Machine-learning estimates, not calculations

At the ML-predicted hybrid DFT (HSE06) level, the In-Y pair (In_Zr–Y_Hf) in HfZrO₄ (Pc, no. 7) (ordered arrangement of the alloy atoms) shows a binding energy of the complex (isolated defects minus complex) for neutral defects of 0.77 eV.
At the estimated hybrid DFT (HSE06) level, the P-vacancy pair (P_Al–V_Al) in sapphire (Al₂O₃) shows a binding energy of the complex (isolated defects minus complex) for (P_Al-V_Al)[2+] from P_Al[2+] + V_Al[0] of 1.18 eV.